Machine-learning estimates, not calculations

| Crystal | Theory | Remark | Work of separation [J/m²] |
|---|---|---|---|
| tetragonal tin(110)/cubic chromium(100) interface | ML-estimated r²SCAN+rVV10 | - | 2.4 |
| tetragonal lanthanum copper oxysulfide (001)/cubic gallium arsenide (100) interface | ML-estimated r²SCAN+rVV10 | - | 1.6 |
| Ce(111) on NbO(110) (niobium monoxide structure) | ML-estimated r²SCAN+rVV10 | this method has passed no lab check, and failed one on pairs that react | 3.1 |